# Learned estimates of DFT results for real and hypothetical materials (not first-principles results)

1. Ni7SnNb16O48 (P-1): ML-r2SCAN+U elastic modulus 204 GPa
2. cubic V<sub>7</sub>Mo (Im-3m): ML-r²SCAN elastic modulus 91 GPa
3. monoclinic Sr<sub>2</sub>Al<sub>3</sub>In<sub>3</sub>AgPd (C2): ML-r2SCAN+rVV10 elastic modulus 70 GPa
4. Sc2TaV2B6 (R3m): ML-r²SCAN elastic modulus 439 GPa
5. Mg2W5(PO4)6 (P-1): ML-r2SCAN+U elastic modulus 123 GPa
6. tetragonal LaPr<sub>3</sub>Zn<sub>2</sub>CoF<sub>3</sub> (P4/mmm): ML-r²SCAN elastic modulus 90 GPa
7. NaTcO4 (P-1): ML-r²SCAN elastic modulus 36 GPa
8. trigonal Sr<sub>3</sub>RhTi<sub>2</sub>O<sub>9</sub> (P-3m1): ML-r²SCAN elastic modulus 265 GPa
9. trigonal Na<sub>3</sub>TeO<sub>2</sub> (P-3m1): ML-r2SCAN+rVV10 elastic modulus 58 GPa
10. hexagonal MgNb<sub>3</sub>Ru (P6<sub>3</sub>/mmc): ML-r²SCAN elastic modulus 156 GPa
11. triclinic Zn<sub>2</sub>SBr<sub>2</sub>O (P1): ML-r2SCAN+rVV10 elastic modulus 23 GPa
12. trigonal Zr<sub>30</sub>As<sub>31</sub> (P3m1): ML-r²SCAN elastic modulus 172 GPa